Estimated by a model fitted to DFT

formula, case, functional, remark, depth of the +1/0 level below the CBM [eV]
monoclinic HfO2, substitutional Al on the Hf site and substitutional Hf on the O site on neighbouring sites, estimated HSE06, shallow levels aren't counted, 1.57